Surrogate-model predictions

[ML-predicted r2SCAN+rVV10] Ca2SiO4(010) with a tetragonal MoO2(101) overlayer (remark: this method failed a lab check: work of separation): interface separation energy = 1.7 J m-2
[ML-predicted r2SCAN+rVV10] CrSb(0001) with a Cr(110) overlayer: interface separation energy = 3.1 J m-2
[ML-predicted r2SCAN+rVV10] Mg2Sn(111) with a perovskite CaSnO3(010) overlayer: interface separation energy = 2.2 J m-2
[ML-predicted r2SCAN+rVV10] AgInSe2(101) with a NaHF2(11-20) overlayer: interface separation energy = 0.5 J m-2
[ML-predicted r2SCAN+rVV10] NbB(001) with an YB2(11-20) overlayer: interface separation energy = 3.6 J m-2
[ML-predicted r2SCAN+rVV10] Li2AgSb(110) with a TaSi2(10-10) overlayer (remark: this method failed a lab check: work of separation): interface separation energy = 1.9 J m-2
[ML-predicted r2SCAN+rVV10] R-3 Pd20Te7(11-20) on P4/mbm Hf3Ge2(100): interface separation energy = 3.8 J m-2
[ML-predicted r2SCAN+rVV10] PbClF(001) with a cubic CdS(100) overlayer: interface separation energy = 0.5 J m-2
[ML-predicted r2SCAN+rVV10] Mg2NF(101) with an AlGaN2(010) [wurtzite (10-10)] overlayer: interface separation energy = 1.4 J m-2
[ML-predicted r2SCAN+rVV10] RuAl(111) with an Ir4Si5(10-1) overlayer: interface separation energy = 4.6 J m-2
[ML-predicted r2SCAN+rVV10] HfB2(10-11) with a Ti(0001) overlayer: interface separation energy = 4.8 J m-2
[ML-predicted r2SCAN+rVV10] TbHg(111) with a NdZn(111) overlayer: interface separation energy = 3 J m-2
[ML-predicted r2SCAN+rVV10] GeAsSe(001) with a Cu3Ge(001) overlayer (remark: this method failed a lab check: work of separation): interface separation energy = 0.6 J m-2
[ML-predicted r2SCAN+rVV10] Pm-3m BaZrO3(110) on I-42d ZnSnAs2(110): interface separation energy = 1.1 J m-2
[ML-predicted r2SCAN+rVV10] Pb(001) deposited on Nb2C(01−11) (anti-CdI2 structure) (remark: this method has passed no lab check, and failed one on pairs that react): work of interfacial separation per unit area = 1.8 J m-2
[ML-predicted r2SCAN+rVV10] Ca3WO6(001) with a Ba2ZnO3(001) overlayer: interface separation energy = 1.2 J m-2
[ML-predicted r2SCAN+rVV10] Cs(111) with a FeNi3(111) overlayer: interface separation energy = 0.9 J m-2
[ML-predicted r2SCAN+rVV10] In(110) with an YCu5(10-10) overlayer: interface separation energy = 2 J m-2
[ML-predicted r2SCAN+rVV10] Cu3VSe4(110) with a LiBr(110) overlayer: interface separation energy = 0.6 J m-2
[ML-predicted r2SCAN+rVV10] TiAl(101) with a Li(111) overlayer: interface separation energy = 1.8 J m-2
[ML-predicted r2SCAN+rVV10] Hf(10-11) with a LiPd(10-11) overlayer: interface separation energy = 3.1 J m-2
[ML-predicted r2SCAN+rVV10] R3m CsGeI3(11-20) on Cmc21 BaZnF4(010): interface separation energy = 0.2 J m-2
[ML-predicted r2SCAN+rVV10] Pm-3m TbMg(100) on I41/amd Sn(100): interface separation energy = 2.4 J m-2
[ML-predicted r2SCAN+rVV10] SrWO4(101) with a ZnWO4(110) overlayer: interface separation energy = 0.7 J m-2
[ML-predicted r2SCAN+rVV10] NdOCl(001) with a ZrSi(010) overlayer (remark: this method failed a lab check: work of separation): interface separation energy = 0.3 J m-2
[ML-predicted r2SCAN+rVV10] ZnGa2S4(100) with a Li3As(10-10) overlayer: interface separation energy = 0.4 J m-2
[ML-predicted r2SCAN+rVV10] Pnma SrY2O4(001) on Cmcm Sr2Ta2O7(010): interface separation energy = 0.9 J m-2
[ML-predicted r2SCAN+rVV10] Pm-3m SrTl(110) on R-3m NaErS2(10-14) (remark: this method failed a lab check: work of separation): interface separation energy = 0.9 J m-2
[ML-predicted r2SCAN+rVV10] Pt3Si(11-1) with a VB(010) overlayer: interface separation energy = 4.4 J m-2
[ML-predicted r2SCAN+rVV10] Cmcm YSi(111) on P4/nmm HfSiS(001): interface separation energy = 1 J m-2
[ML-predicted r2SCAN+rVV10] BeO(11-20) with a VTc(110) overlayer (remark: this method failed a lab check: work of separation): interface separation energy = 1.2 J m-2
[ML-predicted r2SCAN+rVV10] Pd(111) on GaN(10−10) (wurtzite structure) (remark: this method failed its lab check): work of interfacial separation per unit area = 2.4 J m-2